A fitted model's guesses for real and hypothetical materials:

Within ML-HSE06+SOC, the Si1−xGex (x = 0.875)/AlAs1−xPx (x = 0.5) heterojunction on Si0.71875Ge0.28125(110) (remark: this method failed a lab check) is found to have a CBO (AlAs0.5P0.5 relative to Si0.125Ge0.875) of -0.21 eV.
BaSb2 in P-3m1 was studied in ML-HSEsol, where its E_form equals -0.80 eV per atom.
Within ML-r2SCAN+U+rVV10, H7MnNO6P3 in Pna2_1 is found to have a conduction-band effective mass of 6.4 m₀.
Within ML-HSE06, CaN14Si10 in P3m1 is found to have a high-frequency dielectric constant of 4.07.
Au(111)/BaO-terminated BaTiO3(001) was studied in ML-r2SCAN+rVV10 with HSE06 band edges, where its n-type barrier height equals 2.56 eV.
Within ML-r2SCAN+D3, glassy Ga0.08Si0.05Te0.07Se0.8 (remark: a learned potential made the glass) is found to have a ΔE_f of -0.10 eV per atom.
the AgGa5MgSr(021) surface in P-1 was studied in ML-LDA, where its WF equals 3.95 eV.
Within ML-r2SCAN, the (201) surface of Hf3Ge2 in P4/mbm is found to have a WF of 4.19 eV.
Within ML-r2SCAN+rVV10, Tm3AlSn2S8 in Fd-3m (at 300 K) is found to have a lattice thermal conductivity without isotope scattering of 1.58 W/mK.
Cl6Cs2Mn in Fm-3m (T/K = 300) was studied in ML-r2SCAN+U+rVV10, where its lattice thermal conductivity without isotope scattering equals 1.05 W/mK.
Fddd Ag2SO4(001) on I41/amd NbBO4(110) was studied in ML-r2SCAN+rVV10 (remark: this method failed a lab check), where its work of separation equals 0.92 J/m2.
IrRu3Sb9Te3 in R3 was studied in ML-r2SCAN, where its conduction-band effective mass equals 0.83 m₀.
Within ML-r2SCAN, Ag8Mg in I4/mmm is found to have an E_form of -0.05 eV per atom.
cubic CaF2(110)/tetragonal CuInSe2(101) was studied in ML-r2SCAN+rVV10 with HSE06 band edges, where its VBO (CaF2 relative to CuInSe2) equals -4.63 eV.
Within ML-r2SCAN, Al7BN8 in I-42m is found to have a conduction-band effective mass of 0.45 m₀.
the FeO13Te6(02-1) surface in P-1 (from the bulk band edges) was studied in ML-r2SCAN, where its valence band maximum below the vacuum level equals 4.65 eV.